Surrogate-model predictions

formula & functional & remark & interfacial work of separation [J m-2] \\
\hline
P21/m ZrTe3(10-1) on Fm-3m Mg2Si(110) & surrogate r2SCAN+rVV10 & this method failed a lab check: work of separation & 1.1 \\
In(101) on W2C(101) (ζ-Fe2N structure) & surrogate r2SCAN+rVV10 & this method has passed no lab check, and failed one on pairs that react & 2.5 \\
cubic ruthenium monosilicide (110) on top of half-Heusler lithium zinc phosphide (110) & surrogate r2SCAN+rVV10 & - & 1.6 \\
tetragonal dimolybdenum boride (101) on top of hexagonal zirconium(0001) & surrogate r2SCAN+rVV10 & - & 4.8 \\
P63/mmc Pt2B(0001) on Cmcm CrB(010) & surrogate r2SCAN+rVV10 & - & 4.1 \\
bcc lithium(111) on top of hexagonal YCu₅(0001) & surrogate r2SCAN+rVV10 & - & 2.3 \\
cubic dysprosium dihydride (110) on top of orthorhombic Li₂PdO₂(001) & surrogate r2SCAN+rVV10 & this method failed a lab check: work of separation & 1.4 \\
tetragonal hafnium oxide (001) on top of orthorhombic Y₃TaO₇(010) & surrogate r2SCAN+rVV10 & - & 1.9 \\
trigonal silicon ditelluride (10-10) on top of D03 LaMg₃(110) & surrogate r2SCAN+rVV10 & - & 1.8 \\
cubic lead telluride (110) on top of tetragonal copper indium sulfide (110) & surrogate r2SCAN+rVV10 & - & 0.6 \\
Pm-3m BaMoO3(111) on P-3m1 Ba5Ta4O15(0001) & surrogate r2SCAN+rVV10 & this method failed a lab check: work of separation & 2.8 \\
orthorhombic platinum silicide (100) on top of cubic MgAu(111) & surrogate r2SCAN+rVV10 & - & 2.4 \\
I4/mcm CsN3(110) on R-3m TlBiTe2(0001) & surrogate r2SCAN+rVV10 & - & 0.2 \\
orthorhombic Zr₂Se(010) on top of orthorhombic Pd₇Se₄(110) & surrogate r2SCAN+rVV10 & - & 3.2 \\
osmium(0001) on top of Sc-terminated aluminium diboride-type scandium diboride (11−21) & surrogate r2SCAN+rVV10 & this method has passed no lab check, and failed one on pairs that react & 3.1 \\
Pm-3m HfIr3(111) on Cmcm LaRh(001) & surrogate r2SCAN+rVV10 & - & 3.2 \\
Cmc21 WP2(021) on P63/mmc Zr(10-10) & surrogate r2SCAN+rVV10 & - & 5 \\
fcc platinum(100) on top of cubic zinc aluminate (110) & surrogate r2SCAN+rVV10 & this method failed a lab check: work of separation & 1.6 \\
cubic beryllium selenide (110) on top of α-CdP₂(110) & surrogate r2SCAN+rVV10 & - & 0.5 \\
rhombohedral molybdenum disulfide (0001) on top of tetragonal cadmium germanium arsenide (110) & surrogate r2SCAN+rVV10 & - & 0.3 \\
monoclinic Pt₆Si₅(001) on top of rhombohedral PdCoO₂(01-12) & surrogate r2SCAN+rVV10 & - & 2.8 \\
orthorhombic CaAg(111) on top of titanium disilicide (021) (Cmcm) & surrogate r2SCAN+rVV10 & - & 1.9 \\
hexagonal CaAgP(10-10) on top of tetragonal gold(I) iodide (001) & surrogate r2SCAN+rVV10 & - & 0.5 \\
monoclinic Gd₃BiO₃(001) on top of fluorite thorium dioxide (111) & surrogate r2SCAN+rVV10 & - & 0.9 \\
Fm-3m LaSb(100) on Pm-3m TiIr3(110) & surrogate r2SCAN+rVV10 & - & 2.8 \\
α-Ti₃SiC₂(0001) on top of cubic LuMg(111) & surrogate r2SCAN+rVV10 & - & 4.1 \\
cubic strontium sulfide (100) on top of rhombohedral KErTe₂(10-11) & surrogate r2SCAN+rVV10 & - & 0.3 \\
cubic iridium(111) on top of monoclinic cobalt monogermanide (110) & surrogate r2SCAN+rVV10 & - & 4.3 \\
monoclinic Nb₂Se₃(10-1) on top of tetragonal Ti₅Se₄(100) & surrogate r2SCAN+rVV10 & - & 0.8 \\
cubic barium zirconate (110) on top of cubic Ca₃SnO(110) & surrogate r2SCAN+rVV10 & - & 0.8 \\
magnesium(0001) on top of spinel-type magnesium gallate (001) & surrogate r2SCAN+rVV10 & this method failed a lab check: a work of adhesion's change between two substrates & 0.7 \\
orthorhombic Pd₃S(001) on top of zinc-blende aluminum antimonide (100) & surrogate r2SCAN+rVV10 & this method failed a lab check: work of separation & 2.5 \\